Estimates for ideal, clean interfaces

ML-r²SCAN+rVV10 run on HfN (100)/PdS (101) (remark: this method failed a lab check: work of separation) finished: work of separation = 2.1 J/m²